Learned estimates of DFT results for possibly hypothetical materials.

Within ML-DFT-r2SCAN, Mg8AgIr2 in C2/m, No. 12 is found to have a sunlight absorbed by an opaque piece of 33.9 %.
Na3GaGeO5 in Pna2_1, No. 33 was studied in ML-DFT-r2SCAN, where its hole density of states mass equals 11.6 m_e.
NbPd8Cu2 in C2/m was studied in ML-DFT-r2SCAN, where its rms Fermi velocity equals 3.21 ×10⁵ m/s.
Ba2AlSnN in P2_1/m, No. 11 was studied in ML-r2SCAN+rVV10, where its minimum lattice thermal conductivity equals 0.484 W/(m K).